Estimates for ideal, clean interfaces

Compound	Method	Remark	Work of separation [J/m2]
P63/mmc Zr3Al3C5(0001)/P63mc MgTe(10-10) stack	surrogate r2SCAN+rVV10	this method failed a lab check: work of separation	0.93
P6/mmm AlB2(0001) on F-43m ZnTe(100)	surrogate r2SCAN+rVV10	this method failed a lab check: work of separation	0.55
C2/m NbAs2(20-1) on Fm-3m Ni(100)	surrogate r2SCAN+rVV10	-	3.34
P4/mmm NbIr(110)/P63/m Si3N4(10-10) stack	surrogate r2SCAN+rVV10	this method failed a lab check: work of separation	3.5
P-31m Ta2N(10-10)/Pbcm PbO(100) stack	surrogate r2SCAN+rVV10	this method failed a lab check: work of separation	1.67
Cmcm BaPd(010) on P6/mmm LaZn5(0001)	surrogate r2SCAN+rVV10	-	1.59
Pm-3m Pd3Sn(111)/Im-3m Na(100) stack	surrogate r2SCAN+rVV10	-	1.35
Ir(111)/VC(110) (rock salt type)	surrogate r2SCAN+rVV10	this method has passed no lab check, and failed one on pairs that react	5.15
Im-3m V(110)/Fm-3m NiSi2(111) stack	surrogate r2SCAN+rVV10	-	3.92
Fm-3m Al(100) on I4/mmm Mn2Au(110)	surrogate r2SCAN+rVV10	-	2.69
Pm-3m NbRh3(110) on Pmc21 AlInN2(100) [wurtzite (11-20)]	surrogate r2SCAN+rVV10	this method failed a lab check: work of separation	3.22
Fm-3m YSe(100)/Pnnm In4Se3(010) stack	surrogate r2SCAN+rVV10	this method failed a lab check: work of separation	0.6
Pm-3n V3Sn(110)/P3221 SiO2(01-11) stack	surrogate r2SCAN+rVV10	this method failed a lab check: work of separation	2.63
Pm-3n Mo3Ge(111) on I41/amd CaCrO4(100)	surrogate r2SCAN+rVV10	this method failed a lab check: work of separation	2.24
I4/mcm Ir3Si(001)/Pm-3m LaZn(110) stack	surrogate r2SCAN+rVV10	-	4.16
P6/mmm TiB2(0001)/Pnma Ir2Si(010) stack	surrogate r2SCAN+rVV10	-	6.14